Rough figures, taken from calculations and perturbed at random

monoclinic HfO2 (space group P21/c), nearest-neighbour pair of one Sr atom in place of a host Hf atom and a single C atom replacing O by approximate HSE06 → pair binding energy (C_O(+4) + Sr_Hf(-2) → C_O–Sr_Hf(+2)) 2.91 eV
alpha-quartz SiO2, nearest-neighbour configuration of Ge at a site normally held by Si and Sn at a site normally held by Si by approximate HSE06 → binding energy when E_F lies at mid-gap 0.22 eV
hafnon (HfSiO4), N_O-Si_Hf pair by approximate HSE06 → energy gain upon N_O(0) + Si_Hf(0) → N_O–Si_Hf(0) 0.34 eV
InGaZnO4 (space group P2/m), fluorine atom occupying an oxygen site next to fluorine on the oxygen site, an ordered alloy by approximate HSE06 → pair binding energy for a Fermi level at the valence band's top -0.05 eV
α-Al2O3, Zr substituting for Al beside Si on the Al site by approximate HSE06 (remark: some electrons of Si_Al–Zr_Al(-4) may be the host's own; some electrons of Si_Al(-3) may be the host's own) → binding energy (positive if they attract) (Fermi level at the conduction band's bottom) 1.46 eV
Hf0.5Zr0.5O2 in hafnia's polar orthorhombic form, with Hf and Zr in alternate (001) planes, Y_Zr substitutional defect adjacent to one W atom in place of a host Hf atom by approximate HSE06 (remark: the host may rearrange around Y_Zr(+1)) → pair binding energy for a Fermi level at the host's own trapped hole's level 0.32 eV
wurtzite ZnO (space group P63mc), N_O-H_i pair by approximate HSE06 (remark: N_O–H_i(+4) may not be converged; the host may rearrange around N_O(+3)) → binding energy (positive if they attract) (N_O(+3) + H_i(+1) → N_O–H_i(+4)) -0.96 eV